A fitted model's guesses:

Mg3Ga3NbSi2O14 (space group P321), (10-10) surface plane | ML-r²SCAN | ionization energy: 7.37 eV
amorphous As45Zn28W14Al13 oxide | ML-r²SCAN+rVV10 (remark: a learned potential made the glass) | Young's modulus: 57 GPa
Sn11Sb89 glass | ML-r²SCAN+rVV10 (remark: a learned potential made the glass) | gravimetric density: 6.22 g/cm^3
82.3SiO2–13.5BaO–4.2Sc2O3 glass (mol%) | ML-r²SCAN (remark: a learned potential made the glass) | estimated band gap including tail states: 4.40 eV
CuAu(101) on quartz-type SiO2(0001) | ML-r²SCAN+rVV10 with HSE06 band edges | Φ_Bn: 2.75 eV
Mg3As2 (magnesium arsenide) (space group P-3m1), (10-12) surface plane, from the bulk band edges | ML-r²SCAN+rVV10 | ionization energy: 4.34 eV
KAgFe2S4 (space group Pc) | ML-r²SCAN | average lattice thermal conductivity κ_L at 300 K without isotope scattering (Boltzmann transport equation, r2SCAN): 0.54 W/mK
Si29As8S63 glass | ML-r²SCAN+D3 (remark: a learned potential made the glass) | estimated band gap (tail states excluded): 2.83 eV